Estimated by a model fitted to DFT

Compound; Symmetry; Case; Functional; Remark; Result
HfZrO4; Pc; Fe on Zr's site next to La on Hf's site, an ordered alloy; ML-estimated HSE06; -; charge-conserving binding energy for Fe_Zr(+1) + La_Hf(+1) → Fe_Zr–La_Hf(+2) 0.41 eV
α-quartz SiO2; -; Sn at a site normally held by Si in the first coordination shell of an extra Be atom between lattice sites; surrogate HSE06; shallow levels aren't counted; transition level above valence band (+1/0) 4.67 eV